Estimated by a model fitted to DFT

When Pm-3m NbRh3(100) on Cmc21 SrBi2Ta2O9(100) is calculated with ML-r²SCAN+rVV10 (remark: this method failed a lab check: work of separation), the work of interfacial separation is 3.09 J/m².
When I4/mcm CuAl2(110) on Pm-3m HfIr3(111) is calculated with ML-r²SCAN+rVV10, the work of interfacial separation is 4.75 J/m².
When a film of InGaSb2(100) (P-4m2) [zincblende (110)] on Bi2S3(100) (Pnma) is calculated with ML-r²SCAN+rVV10, the work of interfacial separation is 0.33 J/m².
When a film of HfH2(101) (I4/mmm) on MgSiN2(010) (Pna21) is calculated with ML-r²SCAN+rVV10 (remark: this method failed a lab check: work of separation), the work of interfacial separation is 1.53 J/m².
When a film of Ba5Nb4O15(0001) (P-3m1) on B6P(0001) (R-3m) is calculated with ML-r²SCAN+rVV10, the work of interfacial separation is 1.5 J/m².
When a film of Na(110) (Im-3m) on Nb3Si2(100) (P4/mbm) is calculated with ML-r²SCAN+rVV10, the work of interfacial separation is 1.26 J/m².
We ran ML-r²SCAN+rVV10 on a film of Ti2O(0001) (P-3m1) on Nb5N6(0001) (P63/mcm) and found that its work of interfacial separation is 2.74 J/m².
When a film of WN(0001) (P-6m2) on SrAg5(0001) (P6/mmm) is calculated with ML-r²SCAN+rVV10, the work of interfacial separation is 3.26 J/m².
When a film of Nb(110) (Im-3m) on Sb2Se3(100) (Pnma) is calculated with ML-r²SCAN+rVV10 (remark: this method failed a lab check: work of separation), the work of interfacial separation is 2.73 J/m².
When a film of CuAlSe2(110) (I-42d) on Ga2Se3(010) (Cc) is calculated with ML-r²SCAN+rVV10, the work of interfacial separation is 1.21 J/m².
We ran ML-r²SCAN+rVV10 on a film of PtAl(100) (P213) on YCo5(10-10) (P6/mmm) and found that its work of interfacial separation is 3.21 J/m².
We ran ML-r²SCAN+rVV10 on a film of LiBr(110) (Fm-3m) on Ca3AsN(100) (Pnma) and found that its work of interfacial separation is 0.7 J/m².
When Fm-3m SnTe(100) on F-43m CdTe(100) is calculated with ML-r²SCAN+rVV10, the work of interfacial separation is 0.53 J/m².
When a film of Ir(111) (Fm-3m) on TaB2(10-12) (P6/mmm) is calculated with ML-r²SCAN+rVV10, the work of interfacial separation is 4.62 J/m².
When Au(001) on ZnTiO3(10−14) (ilmenite structure) is calculated with ML-r²SCAN+rVV10 (remark: this method failed a lab check: a work of adhesion's change between two substrates), the work of separation (WoS) is 0.78 J/m².
When a film of Ta3S2(010) (Aem2) on MgF2(100) (P42/mnm) is calculated with ML-r²SCAN+rVV10 (remark: this method failed a lab check: work of separation), the work of interfacial separation is 0.52 J/m².